Estimates, from a fitted model

Columns: ML-estimated fundamental band gap [electron-volts]; ML-estimated thermal conductivity [W/(m K)]; ML-estimated melting point [K]; ML-estimated Debye temperature Θ_D [kelvins]; ML-estimated enthalpy of formation from the elements [eV per atom]
SnS₁.₈₆Se₀.₁₄ | 2.0, 2.90, 1002, 231, -0.52
CsHg0.91Ge0.09Br3 | 2.7, 0.336, 706, 128, -1.22
Ag8SnTe6 (F-43m) | 0.54, 0.287, 1014, 141, -0.17
Rb2AgBiCl6 | 2.7, 0.433, 760, 164, -1.48
PGeSe | 1.8, 3.87, 883, 219, -0.27
CsCe2Tl3Te5 | 1.2, 0.53, 1172, 126, -1.10
Be₀.₉₈Mg₀.₀₂S | 4.3, 54, 2285, 678, -1.22
Al0.48Sc0.52N | 3.5, 14.0, 2407, 784, -1.84
Ag3 Nb1 S4 | 2.4, 1.10, 1146, 182, -0.52
As2 Co4 F21 | 3.5, 2.00, 586, 280, -2.14
Pb₀.₇Sr₀.₃F₂ (Fm3̄m) | 5.8, 1.00, 1190, 250, -2.89
CuGa0.7Cr0.3O2 | 2.7, 3.91, 1723, 453, -1.64
Ni0.98Mn0.02I2 | 2.2, 2.13, 907, 137, -0.33
Mn₀.₈Fe₀.₂GeN₂ | 2.5, 11.0, 1646, 534, -0.38
Sr2ZnO2Br2 (I4/mmm) | 3.5, 1.81, 1266, 269, -2.51
Ba5 Cl3 Co1 H5 | 2.0, 0.97, 1089, 206, -1.34
Br1 N1 Ni2 | 1.6, 11.1, 1249, 267, -0.22
Sr3Nb2ZnO9 | 3.8, 2.09, 1968, 401, -3.04
Ca2Cu3Br2O4 | 1.6, 4.12, 1362, 284, -1.73
N7 Re3 | 1.3, 39.9, 1463, 389, 0.21
Cu1 O4 Se1 | 2.7, 3.10, 854, 341, -0.82
Li₂In₁.₉Rh₀.₁GeSe₆ | 2.2, 1.66, 1047, 211, -0.79
Br1 Hg1 Pt1 S1 | 1.9, 1.52, 844, 123, -0.40
In2 Mn1 Pb1 Se5 | 1.4, 0.82, 1111, 172, -0.63
KGdSe2O6 | 4.9, 1.55, 1115, 270, -1.99
Cd0.05Zn0.95S | 3.5, 9.4, 1796, 334, -1.04
SnTe₀.₈₅Se₀.₁₅ | 0.22, 1.45, 980, 199, -0.32
KYZnTe3 (Cmcm) | 1.8, 1.06, 1322, 170, -1.23
Cd1 K1 Se3 Y1 | 2.6, 1.28, 1329, 195, -1.54
Cs6V4Pb3S15.04O0.96 | 1.7, 0.54, 982, 146, -1.11
Y0.75In1.25O3 | 3.7, 7.3, 2245, 458, -2.70
Ag2 Cd1 S4 Si1 | 2.7, 0.56, 1206, 230, -0.57